These calculated values have been blurred a little, so none is exact

Formula, Space group, System, Theory, Remark, Result
wurtzite gallium nitride, -, germanium–tin complex (Ge(Ga)–Sn(Ga)), approximate HSE, -, "E_bind (Ge(Ga)[+1] + Sn(Ga)[+1] ⇌ (Ge(Ga)–Sn(Ga))[+2], positive means attraction) -0.33 eV"
monoclinic hafnium oxide, -, strontium–strontium complex (Sr(Hf)–Sr(Hf)), approximate HSE, the host may rearrange around Sr_Hf–Sr_Hf(0); the host may rearrange around Sr_Hf–Sr_Hf(-2), (0/-2) charge transition level above the VBM 1.33 eV
ZnTe, F-43m, "Cu migration by the interstitial mechanism, zinc-blende, charge +1", approximate r²SCAN, -, Em (3D) 0.21 eV
IGZO (InGaZnO4), "P2/m, no. 10", "tungsten–hydrogen complex (W(In)–H(i)), alloy with ordered site occupancy", approximate HSE, -, "E_bind (neutral defects, positive means attraction) 0.34 eV"
diamond cubic silicon, -, aluminum–indium complex (Al(Si)–In(Si)), approximate HSE, -, "E_bind (Al(Si)[-1] + In(Si)[0] + h⁺ ⇌ (Al(Si)–In(Si))[0], positive means attraction) 1.4 eV"
alpha-alumina, "R-3c, no. 167", hafnium–vacancy complex (Hf(Al)–Vac(O)), approximate HSE, -, "E_bind (Fermi level at the valence band maximum, positive means attraction) -1.05 eV"
zircon-type hafnium silicate, -, lanthanum–hydrogen complex (La(Hf)–H(i)), approximate HSE, -, "E_bind (La(Hf)[+1] + H(i)[+1] ⇌ (La(Hf)–H(i))[+2], positive means attraction) 0.34 eV"
monoclinic zirconia, "P21/c, no. 14", "diffusion of interstitial magnesium, q=+2", approximate r²SCAN, -, Em (3D) 2.63 eV
4H-silicon carbide, -, boron–carbon complex (B(Si)–C(i)), approximate HSE, -, "E_bind (Fermi level at the valence band maximum, positive means attraction) 3.63 eV"
3C-gallium phosphide, -, nitrogen–vacancy complex (N(P)–Vac(Ga)), approximate HSE, N_P–v_Ga can rearrange into a lower defect; v_Ga can rearrange into a lower defect, "E_bind (N(P)[0] + Vac(Ga)[-2] ⇌ (N(P)–Vac(Ga))[-2], positive means attraction) 0.75 eV"
h-boron nitride, "P63/mmc, no. 194", boron–vacancy complex (B(N)–Vac(N)), approximate HSE, -, "E_bind (B(N)[0] + Vac(N)[0] ⇌ (B(N)–Vac(N))[0], positive means attraction) 2.06 eV"
alpha-quartz silica, -, hafnium–sodium complex (Hf(Si)–Na(i)), approximate HSE, the host may rearrange around Hf_Si–Na_i(-1); the host may rearrange around Na_i(-1), "E_bind (Hf(Si)[0] + Na(i)[-1] ⇌ (Hf(Si)–Na(i))[-1], positive means attraction) 0.93 eV"